Approximate values from a learned model.

ML-r²SCAN+U+rVV10 gives Cs3MgI5 (I4/mcm, tetragonal) a phonon free energy at 298 K of -95 meV per atom.
ML-r2SCAN gives SrLa2Te2F4 (I4/mmm, tetragonal) a phonon free energy at 298 K of -24 meV per atom.
ML-r2SCAN gives LiZn3P3S5 (I4_1/acd, tetragonal) a phonon free energy at 298 K of 4 meV per atom.
ML-r2SCAN gives NaInO2 (sodium indate) (P4_12_12, tetragonal) a phonon free energy at 298 K of 21 meV per atom.